Within ML-HSE06 + SOC, the Al₀.₁₂₅Ga₀.₈₇₅P/In₀.₁₂₅Al₀.₅₆₂₅Ga₀.₃₁₂₅P heterojunction, coherently strained to (001)-oriented GaP (remark: this method failed a lab check) is found to have a ΔEc (second layer relative to the first layer) of -0.31 eV.